Machine-learning estimates, not calculations

When ZrPtGe(101) [Pnma]/Au(100) [Fm-3m] is calculated with surrogate r²SCAN+rVV10, the separation work is 2.56 J/m².

We ran surrogate r²SCAN+rVV10 on LuRh2(110) [Fd-3m]/Ta6S(10-1) [C2/c] and found that its separation work is 4.55 J/m².

When the AgMg(110)/brookite-type TiO2(001) interface is calculated with surrogate r²SCAN+rVV10 (remark: this method failed a lab check: a work of adhesion's change between two substrates), the ideal work of separation (W_sep) is 1.15 J/m².

We ran surrogate r²SCAN+rVV10 on the Ag(111)/LaAlO3(10−10) interface (remark: this method failed a lab check: a work of adhesion's change between two substrates) and found that its ideal work of separation (W_sep) is 0.72 J/m².

We ran surrogate r²SCAN+rVV10 on ZnSnO3(11-20) [R3c]/Na2PtO2(001) [Immm] and found that its separation work is 1.49 J/m².

We ran surrogate r²SCAN+rVV10 on Fm-3m Mg2Ge(110) on P-43m Cu3TaS4(110) and found that its separation work is 0.97 J/m².

We ran surrogate r²SCAN+rVV10 on the Sr(001)/NiSi(210) interface (remark: this method has passed no lab check, and failed one on pairs that react) and found that its ideal work of separation (W_sep) is 2.23 J/m².

We ran surrogate r²SCAN+rVV10 on V5Si3(101) [I4/mcm]/TeO3(01-12) [R-3c] (remark: this method failed a lab check: work of separation) and found that its separation work is 6.74 J/m².

When Fm-3m Au(111) on P63/mmc AgCoO2(0001) is calculated with surrogate r²SCAN+rVV10 (remark: this method failed a lab check: work of separation), the separation work is 2.22 J/m².

When FePd(101) [P4/mmm]/BN(0001) [P6_3/mmc] is calculated with surrogate r²SCAN+rVV10 (remark: this method failed a lab check: work of separation), the separation work is 0.4 J/m².

We ran surrogate r²SCAN+rVV10 on Ti(0001) [P6_3/mmc]/Ta2N(0001) [P-31m] and found that its separation work is 5.7 J/m².

We ran surrogate r²SCAN+rVV10 on Ti2N(110) [P4_2/mnm]/BaSiO3(001) [P2_12_12_1] (remark: this method failed a lab check: work of separation) and found that its separation work is 1.15 J/m².

When Nb3Se4(10-10) [P6_3/m]/K2PdCl4(001) [P4/mmm] is calculated with surrogate r²SCAN+rVV10 (remark: this method failed a lab check: work of separation), the separation work is 1.12 J/m².

We ran surrogate r²SCAN+rVV10 on R3m MoS2(0001) on Pm-3m RbGeI3(100) and found that its separation work is 0.19 J/m².

When LaSn3(100) [Pm-3m]/InSe(0001) [P6_3/mmc] is calculated with surrogate r²SCAN+rVV10 (remark: this method failed a lab check: work of separation), the separation work is 0.69 J/m².

When VRh3(100) [Pm-3m]/CoGe2(201) [Cmce] is calculated with surrogate r²SCAN+rVV10, the separation work is 4.25 J/m².

We ran surrogate r²SCAN+rVV10 on YNi2(111) [Fd-3m]/YZn(100) [Pm-3m] and found that its separation work is 3.2 J/m².

When YB6(110) [Pm-3m]/ScPt(110) [Pm-3m] is calculated with surrogate r²SCAN+rVV10, the separation work is 3.17 J/m².

We ran surrogate r²SCAN+rVV10 on AlP(111)A [F-43m]/CaWO4(112) [I4_1/a] and found that its separation work is 0.86 J/m².

We ran surrogate r²SCAN+rVV10 on Ca(111) on NbN(001) (rock salt structure) (remark: this method has passed no lab check, and failed one on pairs that react) and found that its ideal work of separation (W_sep) is 1.42 J/m².

When Pmmn Cu3Al(021) on Fm-3m AcH2(111) is calculated with surrogate r²SCAN+rVV10, the separation work is 1.73 J/m².

When Cu2MgSiSe4(010) [Pmn2_1]/Cu2HgSiSe4(010) [Pmn2_1] is calculated with surrogate r²SCAN+rVV10, the separation work is 0.6 J/m².

We ran surrogate r²SCAN+rVV10 on Cs2P3(001) [Fmmm]/TeO2(100) [P4_12_12] and found that its separation work is 0.57 J/m².

When SrNb2O6(010) [P2_1/c]/BaF2(110) [Fm-3m] is calculated with surrogate r²SCAN+rVV10, the separation work is 0.67 J/m².

When F-43m CdS(111)B on Pnma BiF3(101) is calculated with surrogate r²SCAN+rVV10, the separation work is 0.61 J/m².

When PbTiO3(100) [P4mm]/ThSe2(100) [Pnma] is calculated with surrogate r²SCAN+rVV10, the separation work is 0.45 J/m².

When Pt2Ge(11-21) [P-62m]/Hf2Te(100) [C2/m] is calculated with surrogate r²SCAN+rVV10, the separation work is 2.73 J/m².

When Al(111) [Fm-3m]/Ni3Se2(10-11) [R32] is calculated with surrogate r²SCAN+rVV10, the separation work is 1.48 J/m².

We ran surrogate r²SCAN+rVV10 on the Ni(111)/CaWO4(112) interface (remark: this method failed a lab check: a work of adhesion's change between two substrates) and found that its ideal work of separation (W_sep) is 0.92 J/m².

When Cmce KO(111) on P3221 SiO2(10-10) is calculated with surrogate r²SCAN+rVV10, the separation work is 0.97 J/m².

We ran surrogate r²SCAN+rVV10 on HfTe3(001) [P2_1/m]/Ge(110) [Fd-3m] (remark: this method failed a lab check: work of separation) and found that its separation work is 0.61 J/m².

We ran surrogate r²SCAN+rVV10 on Pm-3m LaPd3(100) on P21/c NdSe2(100) (remark: this method failed a lab check: work of separation) and found that its separation work is 1.99 J/m².